Surrogate-model predictions

With ML-HSE06, we obtain for the first-neighbour pair formed by a single Fe atom replacing Al and a single Li atom replacing Al in wurtzite AlN a binding energy (positive if they attract) (Fe_Al(0) + Li_Al(+1) → Fe_Al–Li_Al(+1)) of 0.42 eV. With ML-HSE06, we obtain for Ga substituting for Zr next to a Ti_Hf substitution in HfZrO4 (Pc) (an ordered alloy) a complex binding energy, Ga_Zr(+1) + Ti_Hf(0) → Ga_Zr–Ti_Hf(+1) of 0.33 eV. Calculations on Fe on Y's site next to a vacancy of Y in bixbyite Y2O3 with ML-predicted HSE06 yield a binding energy (positive if they attract) (Fe_Y(+1) + v_Y(0) → Fe_Y–v_Y(+1)) of 0.96 eV. Calculations on the Co_i-N_i complex in c-Si with ML-predicted HSE06 yield a stabilization energy of the pair in Co_i(+1) + N_i(0) → Co_i–N_i(+1) of 0.89 eV. Calculations on Te atom at an interstitial site [-2] in ZrO2 (P21/c) (monoclinic) with surrogate r2SCAN yield a migration barrier of 1.96 eV. Calculations on a C_O substitution next to germanium substituting for hafnium in zircon-type HfSiO4 with surrogate HSE06 yield a pair binding energy for a Fermi level at the valence band's top of 0.59 eV. Calculations on Ta in interstitial configuration [+5] in zircon, ZrSiO4 with surrogate r2SCAN yield a migration energy of 1.1 eV. Calculations on B replacing a Hf atom paired with Mg replacing a Hf atom in polar orthorhombic HfO2 with ML-estimated HSE06 yield a pair binding energy at total charge -4 of -0.26 eV. Calculations on Cu at an interstitial site adjacent to Al substituting for Ga in wurtzite GaN with ML-predicted HSE06 (remark: shallow levels aren't counted) yield a transition level for +2/+1 relative to the VBM of 0.58 eV. With ML-HSE06, we obtain for a single P atom replacing Mo and the Mn_Mo substitutional defect on neighbouring sites in 2H-MoS2 a binding energy (attraction positive) for Mn_Mo(0) + P_Mo(-1) → Mn_Mo–P_Mo(-1) of 0.04 eV. Calculations on beryllium in an interstitial position adjacent to vanadium in an interstitial position in α-quartz SiO₂ (P3₂21) with ML-estimated HSE06 (remark: shallow levels aren't counted) yield a trap level Et − Ev (3+/+) of 3.36 eV. With ML-HSE06, we obtain for hafnium in place of one aluminum atom paired with substitutional rhenium on the aluminum sublattice in α-Al2O3 a binding energy (Fermi level at the valence band's top) of -1.89 eV. Calculations on C on O moving with a neighbouring V_O with charge 0 in Sc2O3 (Ia-3) (bixbyite) with ML-r2SCAN yield a rate-limiting migration barrier of 2.05 eV. With ML-estimated HSE06, we obtain for the Ru interstitial in charge state +3 in zinc-blende GaP a migration barrier of 1.55 eV. With ML-predicted HSE06, we obtain for Na on Mg's site next to interstitial F in rock-salt MgO a complex binding energy, Na_Mg(-1) + F_i(0) → Na_Mg–F_i(-1) of 0.54 eV. With ML-estimated HSE06, we obtain for Se occupying one Si site immediately neighbouring a single Cl atom replacing C in 4H-SiC (remark: shallow levels aren't counted) a +2/+1 thermodynamic level (from VBM) of 1.93 eV. With ML-r2SCAN, we obtain for the interstitial Ge atom with charge +4 in SnO2 (P42/mnm) (rutile) a rate-limiting migration barrier of 0.45 eV. Calculations on Cu at an interstitial site adjacent to the Sr-on-Zn substitution in wurtzite ZnO (P63mc) with ML-HSE06 yield a binding energy when E_F lies at the conduction band's bottom of 0.14 eV. Calculations on substitutional Ga on the Ti site next to one C atom in place of a host Ti atom in rutile TiO2 with ML-HSE06 (remark: shallow levels aren't counted) yield a +1/0 level, VBM-referenced of 0.5 eV. Calculations on the Fe interstitial adjacent to one Sc atom in place of a host Cd atom in cubic CdTe with estimated HSE06 (remark: shallow levels aren't counted) yield a +3/+2 charge-state transition energy above the VBM of 0.09 eV. Calculations on Sn migration by the interstitial mechanism in YOF (R-3m) (rhombohedral, charge 0) with ML-estimated r2SCAN yield a kinetic barrier to long-range diffusion of 1.58 eV. Calculations on Sc occupying one W site in the first coordination shell of the Re_W substitutional defect in 2H-WSe2 (P63/mmc) with ML-HSE06 (remark: shallow levels aren't counted) yield a thermodynamic charge transition level (0/-1) from the valence band of 0.24 eV. Calculations on the Mg_Ge-Na_Ge complex in quartz-type GeO2 with ML-predicted HSE06 yield a pair binding energy (Mg_Ge(-1) + Na_Ge(-1) → Mg_Ge–Na_Ge(-2)) of 1.66 eV. With ML-predicted HSE06, we obtain for a complex of substitutional N on the C sublattice and a Ni_i interstitial in cubic diamond (C) (remark: shallow levels aren't counted) a (+1/0) level measured from the valence band maximum of 2.24 eV. With surrogate HSE06, we obtain for a nearest-neighbor pair of titanium in place of one tin atom and carbon substituting for oxygen in litharge-type SnO a pair binding energy for a Fermi level at the conduction band's bottom of 0.07 eV. With ML-HSE06, we obtain for a nearest-neighbor pair of Ta replacing a Be atom and substitutional Ag on the Be sublattice in wurtzite BeO (P63mc) a neutral complex dissociation energy of 5.75 eV. With estimated HSE06, we obtain for Fe at a site normally held by Ga adjacent to Re occupying one Zn site in crystalline InGaZnO4, with Ga and Zn ordered in rows a binding energy (positive if they attract) (Fe_Ga(-1) + Re_Zn(+1) → Fe_Ga–Re_Zn(0)) of 0.58 eV. Calculations on a nearest-neighbor pair of a Cr interstitial and Cl at a Ge site in germanium with ML-estimated HSE06 (remark: shallow levels aren't counted) yield a thermodynamic +1/0 level above the valence band of 0.61 eV. Calculations on the 1NN complex of the Ti-on-Al substitution with Ta at a site normally held by Al in zinc-blende AlAs (F-43m) with estimated HSE06 (remark: shallow levels aren't counted) yield a 0/-1 level, VBM-referenced of 1.96 eV. With surrogate HSE06, we obtain for Se on P's site next to Si on P's site in zinc-blende InP (F-43m) a binding energy for all-neutral constituents of 1.6 eV.